Read every value below as a machine-learned estimate of what the stated method would give, not as a calculation or measurement. Some random noise has been added.

With ML-predicted HSE06, the neutral-pair binding energy for the first-neighbour pair formed by S at an interstitial site and substitutional Nb in germanium is 1.9 eV.
Method: ML-predicted HSE06; property: binding energy (cost of moving the two defects far apart, all species neutral); structure: the Cr-on-Si substitution next to substitutional Be in silicon; value: 0.62 eV.
For one Pd atom in an interstitial position trapped by a single Zn4V defect in Si, the capture energy (drop in energy on adding one neutral interstitial to the neutral cluster) expected from ML-predicted HSE06 is about 2.3 eV.
As for Ge (Fd-3m) containing the Pt interstitial attached to the dopant-decorated vacancy ZnV, the interstitial trapping energy (energy before capture minus energy after, neutral charge states throughout) with ML-predicted HSE06 comes out at 3.69 eV.
With exchange and correlation described by ML-predicted HSE06, the pair binding energy (energy of the isolated neutral defects minus that of the neutral pair) for the nearest-neighbour configuration of Bi on the Si sublattice and the Fe_Si substitutional defect in SiGe, ordered as zinc blende (the real alloy is random) is 1.4 eV.
Using ML-predicted HSE06, we find that the overall binding energy for the In2Ga2V cluster in Ge (Fd-3m) (remark: all defects neutral) is about 3.2 eV.
Density functional theory with ML-predicted HSE06 puts the neutral-pair binding energy (positive when the pair is more stable than its separate neutral parts) for a complex of a single As atom replacing Si and Mn substituting for Si at nearest-neighbour separation in silicon at 1.94 eV.
The ML-predicted HSE06 functional places the pair dissociation energy (energy needed to split the neutral pair into isolated neutral defects) for the nearest-neighbour pair of a single O interstitial and an extra Mn atom between lattice sites in SiGe at 0.9 eV.
Applied to SiGe (F-43m) with Cu at an interstitial site sitting right next to a single Zr atom replacing Si, ML-predicted HSE06 gives the defect-pair binding energy (all species neutral, positive for attraction) as 2.0 eV.
ML-predicted HSE06 predicts the binding energy (drop in energy from two distant neutral defects to one neutral pair) for a complex of Y on the Ge sublattice and Hf on the Ge sublattice at nearest-neighbour separation in SiGe, ordered as zinc blende (the real alloy is random) to be 2.0 eV.
For one O atom in an interstitial position bound to a complex of one vacancy and two Be on adjoining lattice sites in Ge (Fd-3m) (remark: all defects neutral), the stepwise interstitial binding energy expected from ML-predicted HSE06 is 2.94 eV.
We report the ML-predicted HSE06 interstitial binding energy (relative to the existing neutral cluster and a distant neutral interstitial, positive if bound) for the complex formed when an interstitial C atom joins a cluster of two Al substituted next to a vacancy in Ge (Fd-3m) as 5.8 eV.
